Values estimated by a neural network for materials that may not exist

When NbN on a Si(001) substrate, with In segregation is calculated with ML-r²SCAN, the interface energy is 0.70 J/m².
We ran ML-r²SCAN on Sn on a CdSe(0001) substrate and found that its interface energy is 0.22 J/m².
When Sc2Pt on diamond(110) is calculated with ML-r²SCAN, the interface energy is 3.21 J/m².
We ran ML-r²SCAN on Pd2Ga on a Cd2SeTe(001) substrate and found that its interface energy is 0.84 J/m².
We ran ML-r²SCAN on Zr on an InAlAs2(110) substrate and found that its interface energy is -1.23 J/m².
We ran ML-r²SCAN on Dy on c-BN(001) and found that its interface energy is 0.88 J/m².
We ran ML-r²SCAN on ScGe on a Si(111) substrate, with In segregation and found that its interface energy is 0.72 J/m².
When Y3Ge5 on a CdSe(10-10) substrate is calculated with ML-r²SCAN, the interface energy is -0.95 J/m².